Estimates for ideal, clean interfaces

Ta5B6(010) on a Zr3AlN(010) substrate
functional: estimated r²SCAN+rVV10
work per unit area to separate the interface into two free surfaces: 5.2 J m⁻²

Ca2SnO4(101) on a Ca4P2O(001) substrate
functional: estimated r²SCAN+rVV10
work per unit area to separate the interface into two free surfaces: 1.03 J m⁻²

LaCuO3(01-12) on a Pd7Se2(10-1) substrate
functional: estimated r²SCAN+rVV10
work per unit area to separate the interface into two free surfaces: 2.08 J m⁻²

BaMoO3(110) on a MgB2(10-10) substrate
functional: estimated r²SCAN+rVV10
work per unit area to separate the interface into two free surfaces: 2.21 J m⁻²

NbRh3(110) on a ZrRh3(100) substrate
functional: estimated r²SCAN+rVV10
work per unit area to separate the interface into two free surfaces: 5.14 J m⁻²

LaH2(111) on a Zn(0001) substrate
functional: estimated r²SCAN+rVV10
work per unit area to separate the interface into two free surfaces: 1.46 J m⁻²

AuSn(0001) on a Tc(0001) substrate
functional: estimated r²SCAN+rVV10
work per unit area to separate the interface into two free surfaces: 2.98 J m⁻²

Fm-3m ZrC(100) on Pnma CaSnO3(100)
functional: estimated r²SCAN+rVV10
remark: this method failed a lab check: work of separation
work per unit area to separate the interface into two free surfaces: 1.75 J m⁻²